According to ML-DFT (r2SCAN), Rb₃Ca₂H₄F₃(201) (space group P1̄) has an ionization energy of 3.97 eV. According to ML-r²SCAN+U+rVV10, KMoReO₇(010) (space group Pmn2₁) has an ionization energy of 7.14 eV.